Values estimated by a neural network for known or invented materials (not simulated directly).

| Crystal | Symmetry | Theory | Estimated band gap [eV] |
|---|---|---|---|
| triclinic TlCu3In6GeTe13 | P1 | an ML model of an optimally tuned hybrid with spin-orbit coupling | 1.09 |
| monoclinic Ba6AsOs2I3 | C2/m | ML-HSE06 | 0.11 |